Estimated by a model fitted to DFT

- hexagonal Ti3Al(0001) grown on tetragonal Ta2Si(112): estimated r2SCAN+rVV10 ideal work of separation (W_sep) 4.45 J/m²
- cubic Nb3Sn(111) grown on rhombohedral ScCl3(0001): estimated r2SCAN+rVV10 (remark: this method failed a lab check: work of separation) ideal work of separation (W_sep) 0.48 J/m²